Estimated by a model fitted to DFT

1. wurtzite GaN, In on Ga's site next to Sn on Ga's site: estimated HSE06 defect-pair binding energy for In_Ga(0) + Sn_Ga(+1) → In_Ga–Sn_Ga(+1) -0.02 eV
2. HfSiO4 in I41/amd, nearest-neighbor pair of Sr in place of one Si atom and Mo on the Si site: ML-estimated HSE06 binding energy for all-neutral constituents 4.23 eV
3. 2H-WSe2 in P63/mmc, Na on W's site next to Re on W's site: ML-estimated HSE06 reaction energy gain for Na_W(-3) + Re_W(0) → Na_W–Re_W(-3) 1.16 eV
4. diamond (C), N occupying one C site as a nearest neighbour of the Co_i defect: ML-estimated HSE06 binding energy (positive if they attract) (N_C(+1) + Co_i(+1) → N_C–Co_i(+2)) -1.23 eV
5. InGaZnO4 in P2/m, substitutional Si on the In sublattice next to an extra, interstitial K atom, an ordered alloy: surrogate HSE06 pair binding energy at total charge +2 -0.05 eV
6. fluorite CeO2, Si on Ce's site next to interstitial H: estimated HSE06 binding energy of the pair in charge state +1 0.87 eV
7. baddeleyite-type HfO2, boron at a hafnium site next to a La_Hf substitution: estimated HSE06 charge-conserving binding energy for B_Hf(0) + La_Hf(0) → B_Hf–La_Hf(0) 1.98 eV
8. bixbyite In2O3 in Ia-3, Ca substituting for In paired with a H_i interstitial: estimated HSE06 binding energy (positive if they attract) (Fermi level at the host's own trapped hole's level) 0.22 eV
9. monoclinic ZrO2 in P21/c, manganese in place of one zirconium atom paired with substitutional nitrogen on the oxygen sublattice: surrogate HSE06 charge-conserving binding energy for Mn_Zr(0) + N_O(0) → Mn_Zr–N_O(0) 1.15 eV
10. 4H-SiC, Lu_C substitution paired with Sc substituting for Si: surrogate HSE06 binding energy at E_F = the valence band's top 1.89 eV
11. quartz-type GeO2, Nb_Ge-H_i complex: ML-estimated HSE06 binding energy (positive if they attract) (Nb_Ge(+1) + H_i(+1) → Nb_Ge–H_i(+2)) -0.56 eV
12. α-quartz SiO2, Be in place of one Si atom next to Sn in place of one Si atom: ML-estimated HSE06 complex binding energy with E_F at the conduction band's bottom -1.26 eV